# Estimates from a network trained on simulations for known or invented materials

We ran ML-r2SCAN meta-GGA on a (100) slab of cubic BaCsP in F$\bar{4}$3m and found that its specific surface energy is 0.30 J/m^2.